A fitted model's guesses for real and hypothetical materials (not calculations).

amorphous SiO2/HfO2 with an oxide layer of 75% Lu and 25% Pm by ML-DFT-r2SCAN (remark: a learned potential made the glass; this method failed a lab check; the HfO2 is largely crystalline) -> threshold shift -0.31 V
crystalline TiPbN2/amorphous HfO2 interface by ML-DFT-r2SCAN (remark: a learned potential made the glass; this method failed a lab check) -> effective work function 4.1 eV
amorphous titanium aluminum niobium oxide (Al/(Ti+Al+Nb) = 0.17, Nb/(Ti+Al+Nb) = 0.12) by ML-DFT-r2SCAN (remark: a learned potential made the glass) -> static dielectric constant 26
Au2SrP2 (Pmmm) by ML-DFT-HSE06 -> estimated band gap 0.0 eV
Pt3Si deposited on AlN(10-10) by ML-DFT-r2SCAN -> interface energy 1.6 J/m²
amorphous Ta–Co–B–C (50 at.% Ta, 15 at.% Co, 25 at.% B and 10 at.% C) by ML-DFT-r2SCAN (remark: a learned potential made the glass) -> density 13.5 g/cm³
ZrSrSi2O7 (C2) by ML-DFT-HSE06 -> electronic permittivity 3.0
Co3Si6H (P-3) by ML-DFT-r2SCAN -> bulk modulus 173 GPa
Sn2Pt2TaSc (Pmn21) by ML-DFT-HSE06 -> estimated band gap 1.0 eV
Al2Mg2Sr (I4/mmm) by ML-DFT-r2SCAN -> plasma frequency 5.0 eV
Nb3WV8 (P3m1) by ML-DFT-r2SCAN -> plasma frequency 2.6 eV
ordered Sr0.8Ca0.2F2 (I4/m), F vacancy defect (VF) by ML-DD-RSH-CAM (remark: further charges may be stable) -> transition level above valence band (+1/0) 8.8 eV